Machine-learning estimates, not calculations

surrogate HSE predicts that vanadium (V, which isn't a vacancy) on Si's site next to vanadium (V, which isn't a vacancy) on Si's site in 4H-SiC [P63mc] has a pairing energy (vanadium<sub>Si</sub>′ + vanadium<sub>Si</sub>′ ⇌ (vanadium<sub>Si</sub>–vanadium<sub>Si</sub>)′′, energy released on pairing) of -0.22 eV.
ML-HSE predicts that a Sn-for-Hf substitution neighboring a Lu-for-Hf substitution in monoclinic HfO<sub>2</sub> [No. 14] (remark: shallow levels aren't counted) has an E<sub>CBM</sub> - E(0/-1) of 5.11 eV.